Estimated by a model fitted to DFT

When I4/mcm Mo5Si3(100) on Fm-3m LaBi(100) is calculated with surrogate r2SCAN+rVV10, the work of separation is 2.12 J/m².
We ran surrogate r2SCAN+rVV10 on P63/mmc Tc(10-11) on Im-3m Nb(110) and found that its work of separation is 5.4 J/m².